Estimated by a model fitted to DFT

Calculations on Ti$_2$C(111) (Fd$\bar{3}$m) covered by Mg(0001) (P6$_3$/mmc) with ML-estimated r2SCAN+rVV10 yield an interface separation energy of 2.98 J/m2.
Calculations on Ta$_5$B$_6$(010) (Cmmm) covered by Co$_2$Si(101) (Pnma) with ML-estimated r2SCAN+rVV10 yield an interface separation energy of 6.11 J/m2.